ML estimates for possibly hypothetical materials (not calculations):

When AuB$_{2}$Ru$_{3}$ (space group #191) is calculated with ML-r²SCAN, the ⟨ε$_{2}$^inter⟩ (800–2500 nm) is 49.5. When Pt3Pb2Te2 (space group Pmmn) is calculated with ML-r²SCAN, the ⟨ε$_{2}$^inter⟩ (800–2500 nm) is 30.9. When IrSb$_{2}$Ti$_{4}$ (space group #63) is calculated with ML-r²SCAN, the ⟨ε$_{2}$^inter⟩ (800–2500 nm) is 37.0. When HfInTcPt3Rh (space group P21/m) is calculated with ML-r²SCAN, the ⟨ε$_{2}$^inter⟩ (800–2500 nm) is 44.1. We ran ML-r²SCAN on LaNi4Au8 (space group I4/mmm) and found that its ⟨ε$_{2}$^inter⟩ (800–2500 nm) is 44.0. We ran ML-r²SCAN on Ge$_{3}$MnTa$_{4}$ (space group #123) and found that its ⟨ε$_{2}$^inter⟩ (800–2500 nm) is 45.3. We ran ML-r²SCAN on Ga$_{2}$La$_{3}$Rh$_{7}$ (space group #139) and found that its ⟨ε$_{2}$^inter⟩ (800–2500 nm) is 39.0. We ran ML-r²SCAN on CoLaMn$_{2}$Ru (space group #119) and found that its ⟨ε$_{2}$^inter⟩ (800–2500 nm) is 39.3. When Sr2RhPtGa4 (space group Amm2) is calculated with ML-r²SCAN, the ⟨ε$_{2}$^inter⟩ (800–2500 nm) is 33.1. When Hf$_{3}$N$_{2}$Zn$_{9}$ (space group #71) is calculated with ML-r²SCAN, the ⟨ε$_{2}$^inter⟩ (800–2500 nm) is 35.7. We ran ML-r²SCAN on GeMn (space group #191) and found that its ⟨ε$_{2}$^inter⟩ (800–2500 nm) is 22.5. We ran ML-r²SCAN on Fe$_{6}$NZn$_{2}$ (space group #123) and found that its ⟨ε$_{2}$^inter⟩ (800–2500 nm) is 40.5. When B$_{10}$RhTh$_{2}$ (space group #55) is calculated with ML-r²SCAN, the ⟨ε$_{2}$^inter⟩ (800–2500 nm) is 21.0. We ran ML-r²SCAN on Sr2Mg6PdZn (space group Pmn21) and found that its ⟨ε$_{2}$^inter⟩ (800–2500 nm) is 43.4. We ran ML-r²SCAN on C$_{2}$Fe (space group #58) and found that its ⟨ε$_{2}$^inter⟩ (800–2500 nm) is 18.4. When AgGe$_{4}$La$_{2}$Ni$_{3}$ (space group #115) is calculated with ML-r²SCAN, the ⟨ε$_{2}$^inter⟩ (800–2500 nm) is 27.2. When CuGa$_{3}$Ni (space group #12) is calculated with ML-r²SCAN, the ⟨ε$_{2}$^inter⟩ (800–2500 nm) is 40.9. We ran ML-r²SCAN on Fe$_{3}$Ga$_{9}$NiSr$_{8}$Zn$_{3}$ (space group #139) and found that its ⟨ε$_{2}$^inter⟩ (800–2500 nm) is 31.5. We ran ML-r²SCAN on Ni$_{4}$P$_{6}$Se$_{3}$Sn$_{2}$ (space group #129) and found that its ⟨ε$_{2}$^inter⟩ (800–2500 nm) is 26.2. We ran ML-r²SCAN on Au$_{2}$In$_{4}$SrY (space group #38) and found that its ⟨ε$_{2}$^inter⟩ (800–2500 nm) is 34.7. We ran ML-r²SCAN on Bi$_{3}$Rh$_{6}$SiSr (space group #187) and found that its ⟨ε$_{2}$^inter⟩ (800–2500 nm) is 32.3. We ran ML-r²SCAN on AgPdZr$_{4}$ (space group #47) and found that its ⟨ε$_{2}$^inter⟩ (800–2500 nm) is 43.9. When Ca2Ga3Mg (space group Cm) is calculated with ML-r²SCAN, the ⟨ε$_{2}$^inter⟩ (800–2500 nm) is 26.7. We ran ML-r²SCAN on CuSc$_{2}$Zn (space group #63) and found that its ⟨ε$_{2}$^inter⟩ (800–2500 nm) is 22.8.